Rough figures, taken from calculations and perturbed at random.

For a nearest-neighbor Y<sub>Zr</sub>–Y<sub>Zr</sub> pair in zircon (ZrSiO<sub>4</sub>), the approximate HSE06 transition level ε(0/−) measured down from the CBM is about 6.4 eV.
The transition level ε(0/−) measured down from the CBM that approximate HSE06 assigns to a nearest-neighbor Li<sub>Al</sub>–S<sub>N</sub> pair in wurtzite AlN is 3.8 eV.
The approximate HSE06 result for the transition level ε(0/−) measured down from the CBM of a nearest-neighbor Ba<sub>Hf</sub>–Cu<sub>i</sub> pair in monoclinic HfO<sub>2</sub> is about 2.7 eV.
Using approximate HSE06, we find that the transition level ε(+/0) measured down from the CBM for a nearest-neighbor Cl<sub>S</sub>–W<sub>Mo</sub> pair in 2H-MoS<sub>2</sub> is 0.36 eV.
If approximate HSE06 is used for Fe on Ga's site next to interstitial F in wurtzite GaN (P63mc) (remark: Fe_Ga–F_i(+1) can rearrange into a lower defect; Fe_Ga–F_i can rearrange into a lower defect), the resulting transition level ε(+/0) measured down from the CBM is about 3.37 eV.
Within the approximate HSE06 approximation, the transition level ε(0/−) measured down from the CBM for Hf on Al's site next to La on Al's site in alpha-Al2O3 (R-3c) takes the value about 0.9 eV.
Approximate HSE06 transition level ε(0/−) measured down from the CBM for Au on Si's site next to Bi on Si's site in diamond cubic Si (Fd-3m): about 0.2 eV.
Evaluating the transition level ε(2+/0) measured down from the CBM for a nearest-neighbor Al<sub>Ga</sub>–S<sub>O</sub> pair in beta-Ga<sub>2</sub>O<sub>3</sub> (C2/m) with approximate HSE06 gives 2.39 eV.
We consider a nearest-neighbor Zr<sub>Al</sub>–V<sub>N</sub> pair in wurtzite AlN (P6<sub>3</sub>mc), for which the approximate HSE06 transition level ε(3+/2+) measured down from the CBM is 4.95 eV.
This section concerns B on Mg's site next to Ga on Mg's site in MgO (Fm-3m), whose transition level ε(2+/0) measured down from the CBM in approximate HSE06 is 1.42 eV.
Going by approximate HSE06, the transition level ε(2+/+) measured down from the CBM for a nearest-neighbor Sb<sub>Si</sub>–N<sub>i</sub> pair in Si-I should be about 0.5 eV.
As for Ca on Ga's site next to Li on Ga's site in β-Ga2O3 (C2/m), the transition level ε(2−/3−) measured down from the CBM with approximate HSE06 comes out at 2.07 eV.
Based on approximate HSE06, the transition level ε(6+/4+) measured down from the CBM for a nearest-neighbor N<sub>O</sub>–Y<sub>Zr</sub> pair in monoclinic ZrO<sub>2</sub> (remark: N_O–Y_Zr(+6) has rearranged away from the named sites; the host may rearrange around N_O–Y_Zr(+6); N_O–Y_Zr(+6) may not be converged) is estimated at about 4.35 eV.
At the approximate HSE06 level, the transition level ε(+/−) measured down from the CBM for a nearest-neighbor Al<sub>Sc</sub>–H<sub>i</sub> pair in cubic Sc<sub>2</sub>O<sub>3</sub> (Ia-3) (remark: Al_Sc–H_i(-1) is lower with its parts further apart) is about 2.1 eV.
The approximate HSE06 functional places the transition level ε(4+/2+) measured down from the CBM for a nearest-neighbor In<sub>Ga</sub>–S<sub>O</sub> pair in β-Ga<sub>2</sub>O<sub>3</sub> (C2/m) (remark: In_Ga–S_O(+4) may not be converged) at 3.2 eV.
Density functional theory with approximate HSE06 puts the transition level ε(+/−) measured down from the CBM for a nearest-neighbor Ge<sub>Zr</sub>–Nb<sub>Zr</sub> pair in monoclinic ZrO<sub>2</sub> (P2<sub>1</sub>/c) at about 1.93 eV.
The approximate HSE06 result for the transition level ε(3+/2+) measured down from the CBM of a nearest-neighbor Ga<sub>Al</sub>–V<sub>Al</sub> pair in α-Al<sub>2</sub>O<sub>3</sub> (remark: Ga_Al–v_Al(+3) can rearrange into a lower defect; Ga_Al–v_Al(+2) can rearrange into a lower defect; Ga_Al–v_Al can rearrange into a lower defect) is 7.87 eV.
